We used a machine-learned model to estimate what the named method would give for every value below; these are not calculations or measurements. Some random noise has been added.

System: interstitial Ta at the interface that Si(110) forms with MoN (rock salt) (remark: an idealized interface); functional: ML-predicted r2SCAN; segregation energy (negative when the best interface site is more stable than a site inside the semiconductor): -1.2 eV.
For the segregation energy (final minus initial energy as the dopant leaves the semiconductor interior for the best interface site) of PtAl2 on Si(110) with a single Sc interstitial at the interface (remark: an idealized interface), ML-predicted r2SCAN yields -3.18 eV.
Question: For the interface between Zn(0001) and β-YF3-type YF3(010) containing 11.7 C atoms per square nanometre (remark: this method failed a lab check: a work of adhesion's change between two substrates), what is the relaxed work of separation (cost per unit area of detaching the film, with the impurity on the more favourable face) in ML-predicted r2SCAN+rVV10? Answer: about 0.39 J/m2.
System: Te on the Si sublattice located at the Si(001)/NbCo2Ga (relaxed from COD 1524143) boundary (remark: an idealized interface); functional: ML-predicted r2SCAN; dopant segregation energy (positive if the dopant prefers the semiconductor interior to every interface site): about -1.6 eV.
The ML-predicted HSE06 result for the binding energy of the added interstitial of the complex formed when the B_i defect joins a complex of one vacancy and one Be on adjoining lattice sites in silicon (remark: all defects neutral) is 5.78 eV.
For the Rh(001)-on-O-ended PdCoO2(0001) (delafossite structure) interface carrying B impurities at 2.4e14 cm⁻² (remark: this method has passed no lab check, and failed one on pairs that react), we find the ML-predicted r2SCAN+rVV10 separation energy per unit area (after relaxation, impurity kept on the side that minimizes the energy) to be about 3.0 J/m².
For the interface segregation energy for an interstitial W atom at the Ni3Si/Ge(111) interface (remark: an idealized interface), the ML-predicted r2SCAN value is -3.3 eV.
Within the ML-predicted HSE06 approximation, the pair binding energy (neutral charge states, negative if unbound) for a single F adatom with one O atom in place of a host Se atom as its nearest neighbour in monolayer WSe2 takes the value about 0.80 eV.
